Estimates for ideal, clean interfaces

surrogate r2SCAN+rVV10 predicts that P42/mnm Ti2N(210) on Pmmn CrSBr(001) (remark: this method failed a lab check: work of separation) has a work of interfacial separation of 0.66 J/m2.

surrogate r2SCAN+rVV10 gives AlTi4N3(0001) (P6_3/mmc) on Co2Si(100) (Pnma) a work of interfacial separation of 5.16 J/m2.